We used a machine-learned model to estimate what the named method would give for every value below; these are not calculations or measurements. Some random noise has been added.

The association energy (energy released on pairing, with all species neutral) that ML-estimated HSE06 assigns to an interstitial Cr atom and the B_Ge substitutional defect side by side in SiGe, ordered as zinc blende (the real alloy is random) is 1.45 eV.
The binding energy for an extra O atom between lattice sites and substitutional Re on the Ge site side by side in Ge (remark: all defects neutral), according to ML-estimated HSE06, is 0.72 eV.
What does ML-estimated HSE06 give for the binding energy (neutral pair relative to its separate neutral parts, positive if bound) of silicon with the Mo_i defect sitting right next to one Mo atom in an interstitial position? 0.7 eV.
Within ML-estimated HSE06, the neutral-interstitial binding energy for the Ti interstitial trapped by a dopant-vacancy complex of composition Sb4V in germanium comes to 1.5 eV.
Going by ML-estimated HSE06, the pair stabilization energy (energy saved by combining two neutral defects into a neutral complex) for a single Sc atom replacing Si paired with H at an interstitial site at nearest-neighbour distance in silicon should be about 2.3 eV.
We consider Br substituting for Ge immediately neighbouring the Ca-on-Si substitution in SiGe, ordered as zinc blende (the real alloy is random), for which the ML-estimated HSE06 pair stabilization energy (energy saved by combining two neutral defects into a neutral complex) is 3.4 eV.
Going by ML-estimated HSE06, the interstitial binding energy (relative to the existing neutral cluster and a distant neutral interstitial, positive if bound) for a vacant site bordered by three Sn in substitutional positions in silicon with an extra B atom between lattice sites attached should be about 5.3 eV.
Density functional theory with ML-estimated HSE06 puts the interstitial-to-cluster binding energy for the defect in germanium made by adding interstitial H to a vacancy whose nearest neighbours include four N (remark: all defects neutral) at 2.1 eV.
What does ML-estimated HSE06 give for the pair binding energy of a complex of a substitutional Cd atom and Mo on the Ge sublattice at nearest-neighbour separation in germanium (remark: all defects neutral)? about 0.0 eV.
The ML-estimated HSE06 value of the binding energy (separated minus paired, all defects neutral) for Sr occupying one Ge site immediately neighbouring the Fe_Ge substitutional defect in SiGe, ordered as zinc blende (the real alloy is random) is about 1.3 eV.
The ML-estimated HSE06 value of the pairwise binding energy for SiGe, ordered as zinc blende (the real alloy is random) containing F substituting for Ge and the Ta_Si substitutional defect as nearest neighbours (remark: all defects neutral) is about 2.65 eV.
The ML-estimated HSE06 complex binding energy (sum of the two neutral formation energies minus that of the neutral pair) for a complex of the Re_Si substitutional defect and H occupying one Si site at nearest-neighbour separation in SiGe, ordered as zinc blende (the real alloy is random) is 0.4 eV.
Method: ML-estimated HSE06; property: pairwise binding energy; structure: a complex of an extra Cu atom between lattice sites and interstitial Zr at nearest-neighbour separation in Si (remark: all defects neutral); value: 0.7 eV.
If you need the cumulative binding energy for a vacant site bordered by three As and one Bi in substitutional positions in germanium (remark: all defects neutral), ML-estimated HSE06 gives 6.6 eV.
Going by ML-estimated HSE06, the binding energy (cost of moving the two defects far apart, all species neutral) for the H-on-Ge substitution adjacent to a single Mn atom replacing Ge in germanium should be 1.1 eV.
The total neutral-cluster binding energy that ML-estimated HSE06 assigns to a dopant-vacancy complex of composition B2As2V in Si (Fd-3m) is about 5.24 eV.
ML-estimated HSE06 interstitial trapping energy for Na at an interstitial site added to the vacancy-dopant cluster B3V in silicon (remark: all defects neutral): 4.1 eV.
